Machine-learning estimates, not calculations

monoclinic HfO2 in P21/c, nearest-neighbour configuration of C occupying one O site and a single W atom replacing Hf | ML-estimated HSE06 | association energy for C_O(-1) + W_Hf(+1) → C_O–W_Hf(0): 2.81 eV
wurtzite GaN, As_Ga-Co_i pair | ML-estimated HSE06 | association energy for As_Ga(0) + Co_i(+1) + e⁻ → As_Ga–Co_i(0): 0.76 eV